Estimates, from a fitted model

Columns: ML-estimated band gap [eV]; ML-estimated formation enthalpy per atom [eV/atom]; ML-estimated volume per atom [Å³]; ML-estimated bulk modulus [GPa]
FeLiSe2 = 0.64 -0.76 21.6 32.9
MoCH2S = 2.4 -0.17 12.83 30.2
In0.1Te3Bi1.9 = 0.24 -0.18 33.6 35.1
AgBePrP2 = 0.76 -0.83 18.47 82
VTiN3 = 1.0 -1.08 10.80 144
PdC2I3N = 2.1 0.17 28.9 10.8
Sr0.1Pb0.9S = 0.9 -0.67 26.3 51
Cu1.85Zn1.1Sn0.62Nd0.38S4.1 = 1.5 -0.77 20.0 70
Hf3K4Te14 = 0.9 -0.82 33.9 24.9
P212121 CsTmSiS3.95Te0.05 = 3.3 -1.65 26.6 25.5
GaAs0.99Bi0.01 = 1.3 -0.40 22.8 74
CsCoS2O8 (C2/c, no. 15) = 2.9 -1.70 14.78 32.5
FeGa2.58Al0.42 = 0.37 -0.22 15.75 102
GaIS3 = 2.4 -0.47 27.8 16.4
Ta2Hf2O7 = 0.9 -3.23 12.09 199
Cu2KBCl2O3 = 3.0 -1.62 17.34 29.6